| Compound | Space group | System | Functional | Formation enthalpy [eV] |
|---|---|---|---|---|
| GeLaPd2Si | I4mm, #107 | neutral missing palladium atom, Pd-rich growth conditions | ML-DFT (r2SCAN) | 1.70 |